Values estimated by a neural network for possibly hypothetical materials (not calculations):

Within ML-r²SCAN+rVV10, amorphous S0.45Se0.44Ga0.11 (remark: a learned potential made the glass) is found to have a mass density of 3.4 g/cc.